Machine-learning estimates for materials that may not exist (not first-principles results):

ML-r2SCAN meta-GGA run on ScLiMnCu (Amm2) finished: lowest volume plasmon energy E_p = 12.5 eV
ML-r2SCAN meta-GGA run on Ba2Fe2GeAsIr2 (Pm) finished: lowest volume plasmon energy E_p = 12.4 eV
ML-r2SCAN meta-GGA run on Zr14Co18Hg3Sb5 (P21, No. 4) finished: lowest volume plasmon energy E_p = 16.2 eV
ML-r2SCAN meta-GGA run on Mg2MnZn6 (Fm-3m, No. 225) finished: lowest volume plasmon energy E_p = 12.8 eV
ML-r2SCAN meta-GGA run on Ce5Si3P (P63/mcm, No. 193) finished: lowest volume plasmon energy E_p = 13.8 eV
ML-r2SCAN meta-GGA run on Mg4Pt2Ga (R-3c) finished: lowest volume plasmon energy E_p = 12.9 eV
ML-r2SCAN meta-GGA run on Mg7Au2 (P-31m, No. 162) finished: lowest volume plasmon energy E_p = 10.3 eV
ML-r2SCAN meta-GGA run on Al5Zn4In (P4/mmm) finished: lowest volume plasmon energy E_p = 13.9 eV
ML-r2SCAN meta-GGA run on Nb7Ge3 (P63/mmc, No. 194) finished: lowest volume plasmon energy E_p = 20.8 eV
ML-r2SCAN meta-GGA run on Ca2Zn4IrGa3 (P-4m2, No. 115) finished: lowest volume plasmon energy E_p = 13.3 eV
ML-r2SCAN meta-GGA run on La2AlEr (Amm2, No. 38) finished: lowest volume plasmon energy E_p = 11.6 eV
ML-r2SCAN meta-GGA run on NiRh3Au4 (C2/m, No. 12) finished: lowest volume plasmon energy E_p = 20.2 eV
ML-r2SCAN meta-GGA run on ZrRhCu2 (Cmcm) finished: lowest volume plasmon energy E_p = 12.9 eV
ML-r2SCAN meta-GGA run on Al7Be2 (P-31m) finished: lowest volume plasmon energy E_p = 15.8 eV
ML-r2SCAN meta-GGA run on Au4InBSb2 (P-6m2, No. 187) finished: lowest volume plasmon energy E_p = 11.7 eV
ML-r²SCAN+rVV10 run on NiGeOS (P4/nmm, No. 129) finished: lowest volume plasmon energy E_p = 12.1 eV